Within ML-DFT-r2SCAN, Y6CuNiPd (space group Fmm2) is found to have an estimated energy band gap of 0.00 eV.
Within ML-DFT-r2SCAN, amorphous Sb18Ge23Se59 (remark: a learned potential made the glass) is found to have a low-frequency dielectric constant of 16.9.
Sr7Ca2O9 (space group P63cm) was studied in ML-DFT-HSE06, where its optical permittivity ε_opt equals 3.29.
Within ML-DFT-r2SCAN, PdHo5Zn6 (space group P2/m) is found to have a heat of formation of -0.47 eV/atom.
Within ML-RPBE, the (110) face of Al10Zn5Co9Si15Ni6 (space group Pmmn) is found to have a *OH adsorption energy ΔE from RPBE of -0.89 eV.
C12H10MgO5Se (space group R3) was studied in ML-r2SCAN+rVV10, where its m_h* equals 8.8 m₀.
Within an ML model of a learned potential, melt-quenched amorphous Ga0.13Si0.07Te0.64Se0.16 is found to have a ρ of 5.08 g/cm³.
Within ML-r2SCAN+U+rVV10, NaBaMoF6 (space group C2) is found to have an effective mass of electrons of 0.68 m₀.
The (100) face of BaAu3GaS4 (space group Pnna) was studied in ML-r2SCAN+rVV10, where its IP equals 4.99 eV.
Within ML-DFT-HSE06, Mg2InPN4 (space group Pmn21) is found to have an optical permittivity ε_opt of 4.47.
SiPHO3 in bilayer form was studied in ML-r2SCAN+rVV10 (remark: this method failed a lab check), where its interfacial work of separation equals 0.196 J/m².
Na2CaNiF6 (space group P21/c) was studied in ML-r2SCAN+U, where its m_h* equals 23.6 m₀.
A vacancy on the Ga sublattice (V_Ga) in CrMnGa3O7 (space group Cmm2) was studied in ML-r2SCAN with HSE06 band edges (remark: further charges may be stable), where its E(0/−) - E_VBM equals 1.14 eV.
Within ML-DFT-HSE06, Ge24Zn7CoO32 (space group Cm) is found to have an estimated energy band gap of 2.52 eV.
Within ML-r2SCAN+rVV10 with HSE06 band edges, Sr4P2O(001) covered by MgBe2N2(10-11) is found to have a valence band offset of MgBe2N2 with respect to Sr4P2O of -0.77 eV.
A neutral vacancy on the Cr sublattice (V_Cr) in FeCrAl2 (space group P21) (chromium chemical potential at its upper limit) was studied in ML-DFT-r2SCAN, where its energy of formation equals 1.06 eV.